Surrogate-model predictions

surrogate r2SCAN gives mobile interstitial Mo, q = +2 in quartz-type GeO2 an activation energy for migration of 1.34 eV. surrogate r2SCAN predicts that interstitially diffusing Sb [+3] in TiO2 (rutile) has a hopping barrier for long-range diffusion of 1.5 eV. ML-r2SCAN predicts that the +4 state of interstitial Ge atoms in tetragonal ZrO2 has a migration barrier of 2.46 eV. ML-estimated r2SCAN gives N on O moving with a neighbouring V_O [+1] in HfO2 (Pca21) (polar orthorhombic) a migration barrier of 1.24 eV. ML-predicted r2SCAN predicts that Hf on interstitial sites [+2] in InGaAs2 (P-4m2) (ordered zinc-blende) has a migration barrier of 1.24 eV. ML-r2SCAN gives interstitial Ru diffusion in In2O3 (Ia-3) (bixbyite, charge +1) an energy barrier for diffusion (excluding formation) of 1.22 eV. ML-predicted HSE06 gives migration of interstitial silicon in HfZrO4 (Pc) (ordered ferroelectric, charge -2) a diffusion barrier of 1.01 eV. surrogate HSE06 gives N(i), q = +1 in zinc-blende GaSb a long-range migration barrier of 0.95 eV. ML-estimated r2SCAN meta-GGA predicts that interstitial vanadium diffusion in zinc oxide (#186) (wurtzite, neutral charge state) has a migration barrier of 0.96 eV. estimated r2SCAN predicts that the +3 state of mobile interstitial Y in MgO (Fm-3m) (rock-salt) has a kinetic barrier to long-range diffusion of 3.02 eV. ML-predicted r2SCAN predicts that vacancy-mediated I_Si (V_Si partner) in NiSi2 (fluorite-type) has a diffusion barrier of 1.76 eV. surrogate HSE06 predicts that mobile interstitial Zn [+1] in HfSiO4 (I41/amd) (zircon-type) has a rate-limiting migration barrier of 0.22 eV. ML-estimated HSE06 predicts that Bi migration by the vacancy mechanism in Si (Fd-3m) (diamond-cubic, on Si's site, paired with a vacancy of Si, charge -2) has a migration barrier of 1.84 eV. ML-estimated r2SCAN gives Cu_Ga–V_Ga pair, q = -5 in β-Ga2O3 a migration barrier of 1.83 eV. surrogate HSE06 gives the +1 state of Ru interstitial in BN (hexagonal) an activation energy for migration of 0.46 eV. ML-r2SCAN gives the +1 state of mobile interstitial F in Al2O3 (C2/m) (θ-phase) a hopping barrier for long-range diffusion of 1.35 eV.